A fitted model's guesses for materials that may not exist (not calculations)

Hf₃AlN(001)/SrS(100) interface by ML-r2SCAN+rVV10 with HSE06 band edges (remark: this method failed a lab check) -> electron barrier 0.26 eV
SmRh(100)/TiS₂(0001) interface by ML-r2SCAN+rVV10 with HSE06 band edges (remark: this method failed a lab check; 4f levels left out) -> electron barrier 0.20 eV
Fm-3m Ag(110) on Pm-3m Ca3PN(110) by ML-r2SCAN+rVV10 with HSE06 band edges (remark: this method failed a lab check) -> electron barrier 1.42 eV
YH₂(111)/MgO(100) interface by ML-r2SCAN+rVV10 with HSE06 band edges (remark: this method failed a lab check) -> electron barrier 2.55 eV
I4/m Zr5Te4(110) on Fm-3m MgO(100) by ML-r2SCAN+rVV10 with HSE06 band edges (remark: this method failed a lab check) -> electron barrier 2.65 eV
TaO₂(100)/TlCl(110) interface by ML-r2SCAN+rVV10 with HSE06 band edges (remark: this method failed a lab check) -> electron barrier -0.33 eV
AlB₂(101̄2)/SnF₃(100) interface by ML-r2SCAN+rVV10 with HSE06 band edges (remark: this method failed a lab check) -> electron barrier 0.92 eV
Pm-3m ThTe(110) on Pnma YScO3(110) by ML-r2SCAN+rVV10 with HSE06 band edges (remark: this method failed a lab check) -> electron barrier 1.72 eV
Ru₇B₃(101̄0)/HfS₂(0001) interface by ML-r2SCAN+rVV10 with HSE06 band edges (remark: this method failed a lab check) -> electron barrier 0.30 eV
MoN(101̄1)/CdTe(110) interface by ML-r2SCAN+rVV10 with HSE06 band edges (remark: this method failed a lab check) -> electron barrier 0.00 eV
TmIn₃(100)/cubic HfO₂(110) interface, lattice match 3 by ML-r2SCAN+rVV10 with HSE06 band edges (remark: this method failed a lab check; 4f levels left out) -> electron barrier 0.89 eV
ZrSi₂(010)/MgAl₂C₂(0001) interface by ML-r2SCAN+rVV10 with HSE06 band edges (remark: this method failed a lab check) -> electron barrier 1.48 eV